Machine-learned estimates follow: all values approximate what the named method would give, and none is a calculation or measurement. Some random noise has been added.

Note that the ML-HSE06 pair stabilization energy (energy saved by combining two neutral defects into a neutral complex) for one Ru atom in place of a host Si atom next to interstitial Ta in HfSiO4 (I41/amd) is 8.02 eV.
Here the defect-pair binding energy for the nearest-neighbour pair of Ga on the In sublattice and substitutional Ba on the In site in bixbyite In2O3 (remark: all defects neutral) is given by ML-HSE06 as 0.27 eV.
We report the ML-HSE06 pair binding energy for a complex of the Zn interstitial and an extra B atom between lattice sites at nearest-neighbour separation in TiO2 (P42/mnm) (remark: all defects neutral) as about -0.8 eV.
ML-HSE06 predicts the complex binding energy (sum of the two neutral formation energies minus that of the neutral pair) for the Sb vacancy immediately neighbouring the Br-on-Sb substitution in zinc-blende GaSb to be about 2.2 eV.
ML-HSE06 | a pair of adjacent defects in zinc-blende GaP comprising an extra Sc atom between lattice sites and Sr substituting for Ga | neutral-state binding energy | 3.2 eV
We consider the Ba-on-La substitution and the Sc interstitial side by side in La2O3, for which the ML-HSE06 binding energy (energy released when two neutral defects form a neutral pair) is 4.60 eV.
The ML-HSE06 neutral-pair binding energy for the Mo monovacancy and substitutional Pt on the Mo site in adjacent positions in the monolayer MoSe2 lattice is 0.9 eV.
In the case of 4H-SiC with Bi substituting for C sitting right next to an interstitial Ti atom (remark: all defects neutral), the pair binding energy from ML-HSE06 is about 0.6 eV.
For the pair binding energy (neutral charge states, negative if unbound) of As on the P sublattice with one Cu atom in place of a host Ga atom as its nearest neighbour in GaP (F-43m), ML-HSE06 yields about 0.2 eV.
What does ML-HSE06 give for the binding energy (separated minus paired, all defects neutral) of the nearest-neighbour pair of As at a site normally held by Se and a single Co atom replacing W in monolayer WSe2? about 1.35 eV.
Checked the ML-HSE06 association energy (energy released on pairing, with all species neutral) for CaF2 with one As atom in place of a host Ca atom sitting right next to a single Ca vacancy and got 6.2 eV.
With exchange and correlation described by ML-HSE06, the defect binding energy (pair and separate parts all uncharged, positive means bound) for the nearest-neighbour pair of Re at a site normally held by Al and an interstitial Zn atom in θ-Al2O3 is about 0.4 eV.
